Y$_2$InMo$_2$N$_7$ (yttrium indium molybdenum nitride) (P1) | ML-r²SCAN, quasi-harmonic to first order | average linear CTE at 300 K (r2SCAN): 6.1 ppm/K
film of SmSF(001) [P4/nmm] on PbS(100) [Fm-3m] | ML-r²SCAN+rVV10 with HSE06 band edges (remark: 4f levels left out) | valence band lineup (SmSF measured from PbS): -1.86 eV